Rough figures, taken from calculations and perturbed at random.

Here the energy change on moving the impurity from bulk silicon to the interface for a substitutional B impurity (Ge or Si site) at the Ge-on-Si(111) interface (at a coverage of 1.95 × 10¹⁴ atoms cm⁻²) is given by approximate hybrid DFT (HSE06) as -0.5 eV.
Note that the approximate DFT (r2SCAN) interfacial segregation energy relative to bulk Al0.25Ga0.75As for the Si-on-Al or Si-on-Ga substitutional defect at the interface of Al0.25Ga0.75As on (001) GaAs (at a coverage of 1.56 × 10¹⁴ atoms cm⁻²) is about 0.10 eV.
The value we adopt for the approximate DFT (r2SCAN) interfacial segregation energy relative to bulk GaAs of the Zn-on-Al or Zn-on-Ga substitutional defect at the interface of AlAs on (001) GaAs (at a coverage of 0.78 × 10¹⁴ atoms cm⁻²) is about 0.06 eV.
Note on substitutional N on the As site at the In0.25Ga0.75As/GaAs(001) interface (at a coverage of 1.56 × 10¹⁴ atoms cm⁻²): interfacial segregation energy relative to bulk GaAs with approximate DFT (r2SCAN) is -0.1 eV.
Based on approximate DFT (r2SCAN), the energy change on moving the impurity from bulk silicon to the interface for the Si0.75Ge0.25/Si(110) interface containing Na interstitials (at a coverage of 0.6 × 10¹⁴ atoms cm⁻²) (remark: the alloy is an ordered stand-in) is estimated at about -0.25 eV.
The short answer is that the approximate hybrid DFT (HSE06) energy change on moving the impurity from bulk silicon to the interface for a substitutional Pb impurity (Ge or Si site) at the Ge-on-Si(111) interface (at a coverage of 1.95 × 10¹⁴ atoms cm⁻²) is -0.08 eV.
With exchange and correlation described by approximate hybrid DFT (HSE06), the energy change on moving the impurity from bulk silicon to the interface for the Si0.75Ge0.25/Si(110) heterojunction with Sn on an interfacial Ge or Si site (at a coverage of 1.19 × 10¹⁴ atoms cm⁻²) (remark: the alloy is an ordered stand-in) is about 0.01 eV.
For the Zn-on-Ga or Zn-on-In substitutional defect at the interface of In0.5Ga0.5As on (001) InP (at a coverage of 0.72 × 10¹⁴ atoms cm⁻²), the interfacial segregation energy relative to bulk In0.5Ga0.5As at the approximate DFT (r2SCAN) level of theory is about 0.0 eV.
For reference, the approximate hybrid DFT (HSE06) energy change on moving the impurity from bulk germanium to the interface for Sb in place of Ge or Si at the interface of Ge on Si(001) (1.69×10¹⁴ per cm²) is -0.18 eV.
Note on an interfacial B impurity occupying the Al, Ga or In site in the In0.5Al0.5As-on-In0.5Ga0.5As(001) heterostructure (at a coverage of 1.44 × 10¹⁴ atoms cm⁻²): interfacial segregation energy relative to bulk In0.5Ga0.5As with approximate hybrid DFT (HSE06) is about 0.05 eV.
